Surrogate-model predictions

surrogate HSE06 predicts that Ag on Mg's site next to interstitial Ni in MgO (space group Fm-3m) has a binding energy Eb for Ag_Mg[−] + Ni_i[0] ⇌ (Ag_Mg-Ni_i)[−] (positive = bound) of 0.47 eV.

ML-predicted HSE06 predicts that the As_O–Va_Al complex in α-aluminium oxide (space group R-3c) (remark: shallow levels aren't counted) has a trap level Et − Ev (5+/4+) of 0.33 eV.

ML-r2SCAN predicts that diffusion of carbon-site arsenic via carbon vacancies in 3C-carborundum (q=-1) has a migration barrier of 4.33 eV.

ML-predicted HSE06 gives Sn on Ti's site next to interstitial F in anatase TiO2 (space group I41/amd) a binding energy Eb for Sn_Ti[0] + F_i[+] ⇌ (Sn_Ti-F_i)[+] (positive = bound) of 0.03 eV.

ML-estimated HSE06 gives Ta on Ga's site next to a vacancy of As in CuAu-I ordered InGaAs2 (space group P-4m2) (an ordered alloy) a binding energy Eb for Ta_Ga[0] + Va_As[+] + e⁻ ⇌ (Ta_Ga-Va_As)[0] (positive = bound) of 0.53 eV.

estimated HSE06 gives diffusion of gallium-site manganese via gallium vacancies in zincblende gallium(III) antimonide (q=-1) a migration barrier of 1.55 eV.

estimated HSE06 gives the Al_Ga–Ca_In complex in indium gallium zinc oxide (space group P2/m) (chemically ordered alloy) (remark: shallow levels aren't counted) a trap level Et − Ev (0/−) of 0.44 eV.

ML-predicted HSE06 predicts that the O_C–W_C complex in diamond (carbon) has a binding energy Eb for O_C[0] + W_C[+] ⇌ (O_C-W_C)[+] (positive = bound) of 4.58 eV.

estimated HSE06 predicts that the Ba_La–Si_La complex in hexagonal lanthanum(III) oxide has a binding energy Eb for Ba_La[0] + Si_La[+] ⇌ (Ba_La-Si_La)[+] (positive = bound) of 0.64 eV.

estimated HSE06 predicts that the Zr_Zn–Li_i complex in wurtzite zinc(II) oxide has a binding energy Eb for neutral defects (positive = bound) of -0.95 eV.

estimated r2SCAN predicts that Cl migration by the vacancy mechanism in InP (space group F-43m) (zinc-blende, on P's site, paired with a vacancy of P, charge +3) has a migration barrier of 2.19 eV.

ML-predicted HSE06 predicts that the Va_Ga–F_i complex in beta-gallia has a binding energy Eb for Va_Ga[+] + F_i[−] ⇌ (Va_Ga-F_i)[0] (positive = bound) of 1.86 eV.

estimated HSE06 predicts that Bi on Si's site next to a vacancy of Ge in zinc-blende SiGe (space group F-43m) (an ordered alloy) has a binding energy Eb for neutral defects (positive = bound) of 2.32 eV.

ML-predicted r2SCAN gives Hf migration by the interstitial mechanism in GaP (space group F-43m) (zinc-blende, charge +4) a migration barrier of 2.03 eV.

ML-predicted HSE06 predicts that the Nb_Zr–Ti_Zr complex in monoclinic zirconium oxide (space group P21/c) has a binding energy Eb for Nb_Zr[+] + Ti_Zr[−] ⇌ (Nb_Zr-Ti_Zr)[0] (positive = bound) of 0.28 eV.

surrogate HSE06 predicts that the S_O–Va_O complex in c-indium sesquioxide has a binding energy Eb for S_O[0] + Va_O[2+] ⇌ (S_O-Va_O)[2+] (positive = bound) of 0.54 eV.

ML-estimated HSE06 predicts that the C_Si–Co_i complex in diamond cubic elemental silicon (space group Fd-3m) (remark: shallow levels aren't counted) has a trap level Et − Ev (+/0) of 0.9 eV.

ML-estimated HSE06 predicts that diffusion of interstitial chromium in zincblende zinc telluride (q=+2) has a migration barrier of 0.71 eV.

ML-estimated HSE06 predicts that the complex formed by tin at the silicon position and vanadium in an interstitial position in β-trisilicon tetranitride (space group P63/m) (remark: shallow levels aren't counted) has a trap level Et − Ev (2+/+) of 2.1 eV.

estimated HSE06 predicts that the Ga_W–K_i complex in 2H-tungsten(IV) selenide has a binding energy Eb for Ga_W[−] + K_i[+] ⇌ (Ga_W-K_i)[0] (positive = bound) of 0.57 eV.

ML-HSE06 predicts that the F_i–Fe_i complex in monoclinic hafnium dioxide has a binding energy Eb for neutral defects (positive = bound) of 2.9 eV.

ML-predicted HSE06 gives the B_Hf–Ta_Hf complex in ordered Hf0.5Zr0.5O2 (space group Pc) (chemically ordered alloy) (remark: shallow levels aren't counted) a trap level Et − Ev (2−/3−) of 5.24 eV.

estimated r2SCAN gives diffusion of interstitial palladium in zircon-type hafnium orthosilicate (q=+4) a migration barrier of 1.3 eV.

surrogate r2SCAN predicts that diffusion of interstitial niobium in zincblende zinc(II) sulfide (q=+3) has a migration barrier of 1.31 eV.